Estimates from a network trained on simulations for possibly hypothetical materials:

Calculations on H vacancy in Cs3ZnH5 [I4/mcm] with ML-r2SCAN with HSE06 band edges (remark: further charges may be stable) yield a transition level above valence band (+1/0) of 2.40 eV.
Calculations on the neutral O vacancy (VO) in CoMn2Ta3O12 [Cmmm] (O-rich limit) with ML-r2SCAN meta-GGA yield a defect formation energy of 3.39 eV.
With ML-r2SCAN meta-GGA, we obtain for a dilute Fe solute in Nb [Im-3m] a heat of solution from its element of 0.38 eV.
Calculations on a (001) slab of La4ZrN4 [C2/m] with ML-r2SCAN meta-GGA yield a surface energy of 0.80 J/m2.